Estimates for ideal, clean interfaces

Formula, Method, Interfacial work of separation [J m⁻²]
Fd-3m NdPt2(110) deposited on Fm-3m LaBi(100), estimated r2SCAN+rVV10, 1.9
Cmcm BaPd(010) deposited on Cmce Ga(100), estimated r2SCAN+rVV10, 1.27